Neural-network predictions (not calculations):

When NaF(100)/CuGaS2(101), fit 2 is calculated with ML-r²SCAN+rVV10 with HSE06 band edges, the valence offset (film less substrate) is -3.74 eV.
When BaO(100)/Y2Hf2O7(110) [Fd-3m] is calculated with ML-r²SCAN+rVV10 with HSE06 band edges, the valence offset (film less substrate) is 1.20 eV.
We ran ML-r²SCAN+rVV10 with HSE06 band edges on MgF2(110)/CuGaS2(110) and found that its valence offset (film less substrate) is -5.69 eV.
When As2S3(010)/MgSb2O6(100) is calculated with ML-r²SCAN+rVV10 with HSE06 band edges, the valence offset (film less substrate) is 2.71 eV.
When SrSb2O6(10-11)/Rb2TeCl6(100) is calculated with ML-r²SCAN+rVV10 with HSE06 band edges, the valence offset (film less substrate) is -1.85 eV.
We ran ML-r²SCAN+rVV10 with HSE06 band edges on CaAgP(0001)/Te(10-10), fit 2 and found that its valence offset (film less substrate) is 0.50 eV.
When CaZrO3(001)/CuGaSe2(101) is calculated with ML-r²SCAN+rVV10 with HSE06 band edges, the valence offset (film less substrate) is -2.80 eV.
We ran ML-r²SCAN+rVV10 with HSE06 band edges on Fm-3m RbBr(100) on P-4m2 AlInP2(100) [zincblende (110)], fit 2 and found that its valence offset (film less substrate) is -2.08 eV.
We ran ML-r²SCAN+rVV10 with HSE06 band edges on AgAlTe2(110)/SnO2(110) and found that its valence offset (film less substrate) is 2.86 eV.
We ran ML-r²SCAN+rVV10 with HSE06 band edges on BaSnO3(110)/BaSnO3(100) and found that its valence offset (film less substrate) is -0.16 eV.
When C2/m Ga4GeO8(001) on C2/m MnPS3(001) is calculated with ML-r²SCAN+rVV10 with HSE06 band edges, the valence offset (film less substrate) is -2.47 eV.
When trigonal SiO2(10-10)/BaZrO3(100), fit 3 is calculated with ML-r²SCAN+rVV10 with HSE06 band edges, the valence offset (film less substrate) is -1.47 eV.
We ran ML-r²SCAN+rVV10 with HSE06 band edges on GaP(110)/Nd2O2Se(0001) (remark: 4f levels left out) and found that its valence offset (film less substrate) is 0.53 eV.
When ThOSe(001)/ZnIn2Se4(100) is calculated with ML-r²SCAN+rVV10 with HSE06 band edges, the valence offset (film less substrate) is 0.49 eV.
We ran ML-r²SCAN+rVV10 with HSE06 band edges on CaF2(110)/Li3Sb(100) and found that its valence offset (film less substrate) is -7.13 eV.
We ran ML-r²SCAN+rVV10 with HSE06 band edges on Pm-3m BaZrO3(100) on Pbca PdS2(001) and found that its valence offset (film less substrate) is -0.98 eV.
We ran ML-r²SCAN+rVV10 with HSE06 band edges on R-3m YOF(0001) on P3221 SiO2(10-10) and found that its valence offset (film less substrate) is 1.17 eV.
We ran ML-r²SCAN+rVV10 with HSE06 band edges on R3m MoS2(0001) on R-3m RbTbS2(10-11) (remark: 4f levels left out) and found that its valence offset (film less substrate) is 0.01 eV.
When Sr3Sn2O7(100)/MgTe2(110), fit 2 is calculated with ML-r²SCAN+rVV10 with HSE06 band edges, the valence offset (film less substrate) is -2.08 eV.
When hexagonal BN(0001)/AlP(110) is calculated with ML-r²SCAN+rVV10 with HSE06 band edges, the valence offset (film less substrate) is -0.62 eV.
We ran ML-r²SCAN+rVV10 with HSE06 band edges on P4mm BaTiO3(100) on Fm-3m KH(110), fit 3 and found that its valence offset (film less substrate) is -0.96 eV.
When SnS2(0001)/SrTiO3(100), fit 2 is calculated with ML-r²SCAN+rVV10 with HSE06 band edges, the valence offset (film less substrate) is -0.70 eV.
When BiPO4(0001)/InSe(0001) [P-6m2] is calculated with ML-r²SCAN+rVV10 with HSE06 band edges, the valence offset (film less substrate) is -1.99 eV.
We ran ML-r²SCAN+rVV10 with HSE06 band edges on Pnma Sn2S3(101) on R-3m NaYS2(0001) and found that its valence offset (film less substrate) is 0.38 eV.
We ran ML-r²SCAN+rVV10 with HSE06 band edges on P-3m1 CaMg2Sb2(10-11) on I222 Ag2BaSnSe4(010), fit 2 and found that its valence offset (film less substrate) is 0.43 eV.
When Ga2AsP(112) [zincblende (110)]/cubic SrZrO3(110) is calculated with ML-r²SCAN+rVV10 with HSE06 band edges, the valence offset (film less substrate) is 3.31 eV.
When SrN6(001)/rhombohedral Al2O3(01-12), fit 2 is calculated with ML-r²SCAN+rVV10 with HSE06 band edges, the valence offset (film less substrate) is 0.94 eV.
We ran ML-r²SCAN+rVV10 with HSE06 band edges on cubic ZnS(111)B/AlF3(0001), fit 2 and found that its valence offset (film less substrate) is 5.20 eV.
When F-43m AlP(110) on P42/mnm MgF2(110) is calculated with ML-r²SCAN+rVV10 with HSE06 band edges, the valence offset (film less substrate) is 5.82 eV.
When SrH2(100)/Si3Ge(112) [diamond structure (110)] is calculated with ML-r²SCAN+rVV10 with HSE06 band edges, the valence offset (film less substrate) is -2.21 eV.
We ran ML-r²SCAN+rVV10 with HSE06 band edges on InSb(100)/MgGeO3(110) and found that its valence offset (film less substrate) is 4.12 eV.
When Cu3VS4(110)/cubic GaN(110) is calculated with ML-r²SCAN+rVV10 with HSE06 band edges, the valence offset (film less substrate) is 0.98 eV.